Estimated by a model fitted to DFT

ML-estimated r²SCAN+rVV10 gives I4/mmm Sr2ZnN2(001) on P-3m1 SrMg2N2(10-11) an ideal work of separation (W_sep) of 0.9 J m-2.
ML-estimated r²SCAN+rVV10 predicts that Cmc21 Si2N2O(100) on Cmc21 Zn2PN3(100) has an ideal work of separation (W_sep) of 1.17 J m-2.